Estimated by a model fitted to DFT

Crystal, Symmetry, System, Functional, Result
MgO, -, F–O defect pair (F_{O}–O_{Mg}), ML-estimated HSE06 hybrid DFT, "pairing energy (positive means attraction) for p-type limit, E_F = E_v -0.03 eV"
3C-SiC, -, S–Sn defect pair (S_{C}–Sn_{C}), ML-HSE06 hybrid DFT, pairing energy (positive means attraction) for E_F = E_v + E_g/2 -0.12 eV
ZrSiO4, I41/amd, C–Mg defect pair (C_{O}–Mg_{Zr}), ML-HSE06 hybrid DFT, "pairing energy (positive means attraction) for p-type limit, E_F = E_v 1.69 eV"
monoclinic ZrO2, -, Ge–Na defect pair (Ge_{Zr}–Na_{Zr}), surrogate HSE06 hybrid DFT, pairing energy (positive means attraction) for Fermi level at the host's own trapped hole's level -0.08 eV
Cu2O, Pn-3m, Hf–Sn defect pair (Hf_{Cu}–Sn_{Cu}), estimated HSE06 hybrid DFT, pairing energy (positive means attraction) for (Hf_{Cu}-Sn_{Cu})^{×} from Hf_{Cu}^{×} + Sn_{Cu}^{×} 0.83 eV
cubic diamond (C), -, vacancy–N defect pair (V_{C}–N_{i}), estimated HSE06 hybrid DFT, pairing energy (positive means attraction) for neutral pair from neutral constituents 6.55 eV
rhombohedral LaAlO3, R-3c, interstitial Cl next to interstitial F, estimated HSE06 hybrid DFT, pairing energy (positive means attraction) for (Cl_{i}-F_{i})^{×} from Cl_{i}^{•} + F_{i}′ 0.83 eV
HfZrO4, Pc, "Y on Hf's site next to a vacancy of Zr, an ordered alloy", estimated HSE06 hybrid DFT, pairing energy (positive means attraction) for (Y_{Hf}-V_{Zr})′′′′′ from Y_{Hf}′ + V_{Zr}′′′′ -0.41 eV